Machine-learning estimates, not calculations

Mg substituting for Ge with N substituting for O as its nearest neighbour in rutile GeO2 was studied in surrogate HSE06 (remark: shallow levels aren't counted), where its +3/+2 level, VBM-referenced equals 0.95 eV. Within ML-predicted HSE06, a nearest-neighbor pair of Y replacing a Hf atom and a Fe_Hf substitution in m-HfO2 (remark: shallow levels aren't counted) is found to have a (+2/+1) level measured from the valence band maximum of 0.06 eV.